Approximate values from a learned model:

| compound | space group | system | method | remark | result |
|---|---|---|---|---|---|
| AgInSeS | Cc | vacancy on the Ag sublattice, defect formation energy minimized over growth conditions | ML-r2SCAN with HSE06 band edges | further charges may be stable | formation energy ΔEf with the Fermi level at the center of the bandgap 0.5 eV |
| Sr3Hg3S2O12 | Ia-3d | Zn on Hg's site, in the growth that favours it most | ML-r2SCAN with HSE06 band edges | further charges may be stable | formation energy ΔEf with the Fermi level at the center of the bandgap 0.1 eV |
| Tl3ErSe3 | P2_1/m | vacancy on the Er sublattice, defect formation energy minimized over growth conditions | ML-r2SCAN with HSE06 band edges | further charges may be stable | formation energy ΔEf with the Fermi level at the center of the bandgap -0.1 eV |
| InSb | P6_3mc | substitutional Tc on the In site | an ML model of the study of a defect (r2SCAN+rVV10, against HSE06's band edges) | further charges may be stable | defect formation energy at mid-gap under the most favorable growth conditions 2.2 eV |
| MgMo3S4 | P-1 | P on S's site, in the growth that favours it most | ML-r2SCAN with HSE06 band edges | further charges may be stable | formation energy ΔEf with the Fermi level at the center of the bandgap 0.8 eV |
| Zn2CdTe2Se | Cmc2_1 | interstitial Cl | an ML model of the study of a defect (r2SCAN+rVV10, against HSE06's band edges) | further charges may be stable | defect formation energy at mid-gap under the most favorable growth conditions 1.9 eV |
| ordered MgTe0.5Se0.5 | Cm | interstitial H, defect formation energy minimized over growth conditions | ML-r2SCAN+rVV10 with HSE06 band edges | further charges may be stable | formation energy ΔEf with the Fermi level at the center of the bandgap 1.8 eV |
| Y4SiO8 | Pnma | Ba on Y's site, in the growth that favours it most | ML-r2SCAN with HSE06 band edges | further charges may be stable | formation energy ΔEf with the Fermi level at the center of the bandgap 0.5 eV |
| Y3AlO6 | Cmc2_1 | interstitial H | an ML model of the study of a defect (r2SCAN, against HSE06's band edges) | further charges may be stable | defect formation energy at mid-gap under the most favorable growth conditions 1.4 eV |
| Ba2LaBiO6 | C2/m | substitutional C on the Bi site, defect formation energy minimized over growth conditions | ML-r2SCAN with HSE06 band edges | further charges may be stable | formation energy ΔEf with the Fermi level at the center of the bandgap 2.9 eV |
| CaSb2F12 | P-1 | Sb antisite on the Ca site, defect formation energy minimized over growth conditions | ML-r2SCAN+rVV10 with HSE06 band edges | further charges may be stable | formation energy ΔEf with the Fermi level at the center of the bandgap 0.2 eV |
| Ag2ZnSiSe4 | Pmn2_1 | interstitial Sc, defect formation energy minimized over growth conditions | ML-r2SCAN with HSE06 band edges | further charges may be stable | formation energy ΔEf with the Fermi level at the center of the bandgap 2.9 eV |
| InAs | F-43m | substitutional Mg on the In site | an ML model of the study of a defect (r2SCAN+rVV10, against HSE06's band edges) | further charges may be stable | defect formation energy at mid-gap under the most favorable growth conditions 0.6 eV |
| Cs4Mg3Cd3Te8 | I222 | substitutional Zn on the Mg site | an ML model of the study of a defect (r2SCAN+rVV10, against HSE06's band edges, with one trapped carrier's self-interaction removed) | further charges may be stable | defect formation energy at mid-gap under the most favorable growth conditions 0.1 eV |
| ordered AlAs0.75Sb0.25 | P-43m | vacancy on the As sublattice, defect formation energy minimized over growth conditions | ML-r2SCAN with HSE06 band edges | further charges may be stable | formation energy ΔEf with the Fermi level at the center of the bandgap 2.8 eV |
| PbAl2O4 | Ama2 | substitutional F on the O site | an ML model of the study of a defect (r2SCAN, against HSE06's band edges) | further charges may be stable | defect formation energy at mid-gap under the most favorable growth conditions 0.4 eV |
| Hg2ZnS3 | Cmc2_1 | substitutional N on the S site, defect formation energy minimized over growth conditions | ML-r2SCAN with HSE06 band edges | further charges may be stable | formation energy ΔEf with the Fermi level at the center of the bandgap 3.7 eV |
| Cs5CuGaSb3 | R3m | Cs antisite on the Ga site, defect formation energy minimized over growth conditions | ML-r2SCAN+rVV10 with HSE06 band edges | further charges may be stable | formation energy ΔEf with the Fermi level at the center of the bandgap 1.6 eV |
| BaYAgSe3 | Cmcm | substitutional I on the Se site, defect formation energy minimized over growth conditions | ML-r2SCAN+rVV10 with HSE06 band edges | further charges may be stable | formation energy ΔEf with the Fermi level at the center of the bandgap 1.3 eV |
| Be3Al2P4 | I-42m | vacancy on the Al sublattice, defect formation energy minimized over growth conditions | ML-r2SCAN+rVV10 with HSE06 band edges | further charges may be stable | formation energy ΔEf with the Fermi level at the center of the bandgap 3.1 eV |
| Se | Cmce | single vacancy, defect formation energy minimized over growth conditions | ML-r2SCAN+rVV10 with HSE06 band edges | further charges may be stable | formation energy ΔEf with the Fermi level at the center of the bandgap 0.7 eV |
| Ta2SiO7 | C2/c | interstitial H | an ML model of the study of a defect (r2SCAN, against HSE06's band edges) | further charges may be stable | defect formation energy at mid-gap under the most favorable growth conditions -0.2 eV |
| CsAsS3 | C2/m | S antisite on the As site, defect formation energy minimized over growth conditions | ML-r2SCAN+rVV10 with HSE06 band edges | further charges may be stable | formation energy ΔEf with the Fermi level at the center of the bandgap 0.9 eV |
| Sn4Pb2Se3S9 | C2/m | S self-interstitial, defect formation energy minimized over growth conditions | ML-r2SCAN+rVV10 with HSE06 band edges | further charges may be stable | formation energy ΔEf with the Fermi level at the center of the bandgap 0.8 eV |
| Rb2Cu2TeS | Pmmn | S on Rb's site, in the growth that favours it most | ML-r2SCAN+rVV10 with HSE06 band edges | further charges may be stable | formation energy ΔEf with the Fermi level at the center of the bandgap 1.6 eV |
| Pb4Zr3TiO12 | I4mm | substitutional F on the O site | an ML model of the study of a defect (r2SCAN, against HSE06's band edges) | further charges may be stable | defect formation energy at mid-gap under the most favorable growth conditions -0.3 eV |
| Sc2Si2O7 | P2_1/c | O self-interstitial, defect formation energy minimized over growth conditions | ML-r2SCAN with HSE06 band edges | further charges may be stable | formation energy ΔEf with the Fermi level at the center of the bandgap 2.0 eV |
| ScGa7N8 | Cm | interstitial Cu | an ML model of the study of a defect (r2SCAN, against HSE06's band edges) | further charges may be stable | defect formation energy at mid-gap under the most favorable growth conditions 3.3 eV |
| La3Ga5O12 | Ia-3d | vacancy on the La sublattice, defect formation energy minimized over growth conditions | ML-r2SCAN with HSE06 band edges | further charges may be stable | formation energy ΔEf with the Fermi level at the center of the bandgap 3.6 eV |
| Cu2Ga2TeS3 | C2 | substitutional P on the Te site, defect formation energy minimized over growth conditions | ML-r2SCAN with HSE06 band edges | further charges may be stable | formation energy ΔEf with the Fermi level at the center of the bandgap 0.4 eV |
| Cu2MgSiSe2S2 | Fmm2 | substitutional Zn on the Cu site, defect formation energy minimized over growth conditions | ML-r2SCAN with HSE06 band edges | further charges may be stable | formation energy ΔEf with the Fermi level at the center of the bandgap 0.9 eV |
| CaTi3O7 | P21/m | Ti on Ca's site, in the growth that favours it most | ML-r2SCAN with HSE06 band edges | further charges may be stable | formation energy ΔEf with the Fermi level at the center of the bandgap -2.1 eV |